To the reader: each result here is what a machine-learned model estimates the named functional would give, not a calculation or measurement. Some random noise has been added.

For the relaxed separation work for Nb(110)/HfO2(101) (tetragonal zirconia structure) with 4.5e14 Cl atoms per square centimetre between film and substrate (remark: this method failed a lab check: a work of adhesion's change between two substrates), the ML-estimated r2SCAN+rVV10 value is about 0.5 J/m².
For a single Cl interstitial bound to a vacancy decorated with three As on adjacent substitutional sites in Ge, we find the ML-estimated HSE06 neutral-interstitial binding energy to be 2.76 eV.
For the neutral-state binding energy for monolayer MoTe2 containing Cr at a site normally held by Te and the Co adatom as nearest neighbours, the ML-estimated HSE06 value is 1.15 eV.
The short answer is that the ML-estimated HSE06 neutral binding energy (referenced to the two isolated neutral defects, positive if pairing is favoured) for the V_Mo defect directly beside an extra B atom between lattice sites in bulk 2H-MoS2 is about 4.3 eV.
Estimated defect-pair binding energy (all species neutral, positive for attraction) for a complex of Ta occupying one Si site and Re occupying one Si site at nearest-neighbour separation in HfSiO4 (I41/amd) (ML-estimated HSE06): 4.5 eV.
With exchange and correlation described by ML-estimated HSE06, the pair binding energy (neutral charge states, negative if unbound) for the first-neighbour pair formed by an interstitial Pd atom and one Bi atom in place of a host Ge atom in Ge (Fd-3m) is 0.5 eV.
Next is a complex of the Au interstitial and the Sc_i defect at nearest-neighbour separation in orthorhombic Si2N2O, where ML-estimated HSE06 puts the binding energy (separated minus paired, all defects neutral) at about 2.55 eV.
In this work, the separation energy per unit area (after relaxation, impurity kept on the side that minimizes the energy) for the TiAl(101)-on-HfO2(111) (baddeleyite structure) interface carrying H at 7.2 atoms per nm² (remark: not checked against measurements) at the ML-estimated r2SCAN level is 0.91 J/m².
The value we adopt for the ML-estimated HSE06 neutral-interstitial binding energy of an interstitial F atom attached to the vacancy-centred Sb2V cluster in silicon is 2.8 eV.
For an interface between NbGe2 and Si(001) containing Ge occupying one Si site (remark: an idealized interface), the interface segregation energy (referenced to the dopant inside the semiconductor, negative if the best interface site attracts it) expected from ML-estimated r2SCAN is -0.22 eV.
The ML-estimated HSE06 result for the association energy (energy released on pairing, with all species neutral) of an interstitial Pd atom directly beside substitutional P on the Se site in ZnSe is 2.1 eV.
[ML-estimated HSE06] The pair binding strength (energy by which the neutral pair lies below its separate neutral constituents) for vanadium on the Cd sublattice with Zn on the Cd sublattice as its nearest neighbour in CdTe (F-43m) is 0.5 eV.
The ML-estimated HSE06 data give the pair stabilization energy (energy saved by combining two neutral defects into a neutral complex) for SiGe with the Si vacancy sitting right next to Co at a site normally held by Ge as about 1.5 eV.
For a pair of adjacent defects in cuprite Cu2O comprising an interstitial F atom and substitutional Te on the O site, we find the ML-estimated HSE06 association energy (energy released on pairing, with all species neutral) to be 0.6 eV.
For the C_i defect sitting between the Ir2Si (Co2Si type) film and the Ge(111) surface (remark: an idealized interface), ML-estimated r2SCAN gives the best-site segregation energy (interface minus semiconductor interior) as -1.9 eV.
For the complex formed when a single Cu interstitial joins a monovacancy with three Zn substituted in its first shell in Si, the incremental binding energy (separate cluster and interstitial minus the combined complex, all neutral) expected from ML-estimated HSE06 is 2.38 eV.
Next is the Hf_i defect and the Al interstitial side by side in Si, where ML-estimated HSE06 puts the defect-pair binding energy (all species neutral, positive for attraction) at about 0.75 eV.
The predicted incremental interstitial binding energy for interstitial Cu added to a single Ge4V defect in Si (remark: all defects neutral), using ML-estimated HSE06, is 3.35 eV.
